Predictions of a model fitted to DFT for possibly hypothetical materials

ML-r2SCAN+U gives BeMn<sub>2</sub>AsO<sub>4</sub> in P2<sub>1</sub>/c an estimated band gap of 0.95 eV.
ML-TASK gives K<sub>2</sub>ZnSiO<sub>4</sub> in Pc an estimated band gap of 5.78 eV.
ML-r²SCAN predicts that Mg<sub>2</sub>Sc<sub>6</sub>Ag<sub>9</sub>Pd<sub>3</sub> in P2<sub>1</sub>/c has an estimated band gap of 0.00 eV.
ML-PBEsol predicts that Zn2Ga3Ge5 in I4/mmm has an estimated band gap of 0.00 eV.
ML-r²SCAN gives TaNiRhIr in Pmmm an estimated band gap of 0.00 eV.
ML-r2SCAN+rVV10 gives Cr<sub>3</sub>Sb<sub>2</sub>P<sub>5</sub>Se<sub>3</sub>S<sub>17</sub> in P-1 an estimated band gap of 1.38 eV.
ML-r²SCAN gives CaBe<sub>3</sub>Zn<sub>2</sub>Se<sub>6</sub> in P-1 an estimated band gap of 2.89 eV.
ML-r²SCAN gives ErMnNi<sub>4</sub> in F-43m (remark: 4f levels left out) an estimated band gap of 0.00 eV.
ML-r²SCAN gives Ba<sub>3</sub>In<sub>2</sub>(AsO<sub>4</sub>)<sub>4</sub> in P2<sub>1</sub>/c an estimated band gap of 3.75 eV.
ML-r²SCAN gives Ga9Au2O in Fm-3m an estimated band gap of 0.00 eV.
ML-optB86b-vdW predicts that V<sub>6</sub>RuPd in Pm-3 has an estimated band gap of 0.00 eV.
ML-r²SCAN predicts that SrMg<sub>11</sub>ZnCu<sub>3</sub> in P-43m has an estimated band gap of 0.00 eV.
ML-r²SCAN predicts that Cs<sub>2</sub>Li<sub>14</sub>Pb<sub>3</sub>S<sub>14</sub> in Immm has an estimated band gap of 1.46 eV.
ML-r²SCAN predicts that Sr<sub>2</sub>CaDy<sub>2</sub>Cu<sub>2</sub>Sn<sub>10</sub> in P4/nmm (remark: 4f levels left out) has an estimated band gap of 0.00 eV.
ML-r²SCAN gives Sr4Pd3Cu in Pmm2 an estimated band gap of 0.00 eV.
ML-r²SCAN predicts that MgIn<sub>4</sub>Zn<sub>2</sub>Al in R-3m has an estimated band gap of 0.00 eV.